All values below are estimates from a machine-learned model of what the named method would give, not calculations or measurements. Some random noise has been added.

The capture energy (drop in energy on adding one neutral interstitial to the neutral cluster) that ML-predicted HSE06 assigns to interstitial Co trapped by a vacancy with one In on neighbouring lattice sites in Ge is 2.9 eV.
Density functional theory with ML-predicted HSE06 puts the pair binding strength (energy by which the neutral pair lies below its separate neutral constituents) for SiGe with a single Zn interstitial sitting right next to B substituting for Si at about 1.1 eV.
Based on ML-predicted HSE06, the binding energy for germanium with the Zr_i defect sitting right next to Ta at an interstitial site (remark: all defects neutral) is estimated at about 1.3 eV.
The short answer is that the ML-predicted HSE06 stepwise interstitial binding energy for a vacant site bordered by three Bi in substitutional positions in germanium with the Au_i defect attached (remark: all defects neutral) is about 2.35 eV.
The ML-predicted HSE06 functional places the interstitial detachment energy (cost of moving the added interstitial far from the cluster, all species neutral) for interstitial Nb trapped by a complex of one vacancy and four Mg on adjoining lattice sites in Ge at 2.2 eV.
